Estimates, from a fitted model

# ML-estimated energy of formation [eV/at.]; ML-estimated Debye temperature Θ_D [K]; ML-estimated thermal conductivity [W m⁻¹ K⁻¹]
Cs3NdGe2O7: -2.39, 260, 1.06
Cs$_{4}$Sr$_{3}$Si$_{2}$N$_{6}$: -0.84, 212, 1.27
CdBaGe$_{2}$O$_{6}$: -2.18, 355, 2.44
AuCsI4: -0.66, 94.1, 0.439
Na$_{17}$Si$_{4}$: -0.08, 265, 1.22
Gd$_{3}$C$_{2}$S$_{8}$Cl: -1.34, 250, 1.18
Mo$_{4}$Cl$_{1.4}$O$_{10.6}$ [Cmcm]: -1.88, 320, 4.50
Zn$_{2}$Ca$_{3}$O$_{7}$: -2.25, 465, 2.56
Cu$_{6}$As: -0.02, 300, 31.6
Rh$_{0.9}$Ga$_{0.1}$Te: -0.44, 240, 9.6
La$_{2}$S$_{2}$O$_{7}$ [I4$_{1}$/a]: -2.71, 393, 3.66
Sc$_{4}$O$_{9.49}$F$_{2.51}$: -2.88, 529, 4.20
Ag$_{0.65}$Bi$_{0.45}$I$_{1.94}$Br$_{0.06}$: -0.37, 107, 0.235
Ca$_{4}$Cs$_{7}$S$_{45}$: -0.68, 180, 0.75
K$_{2}$SbO$_{6}$: -1.20, 288, 1.94
Rb3MnCl5: -2.07, 190, 1.04
Er$_{2}$Ru$_{1.98}$Pd$_{0.02}$O$_{7}$: -2.51, 455, 3.62
ZrN$_{2}$: -1.27, 712, 27.1
VBr5: -0.72, 122, 0.90
Ge$_{0.9}$Sn$_{0.1}$O$_{2}$: -1.94, 554, 18.0
K2Cu2SiO5: -1.92, 348, 2.77
SbRuO₄: -1.36, 536, 15.0
FOSm: -4.18, 395, 4.87
SnHf$_{7}$O$_{16}$: -3.62, 467, 4.14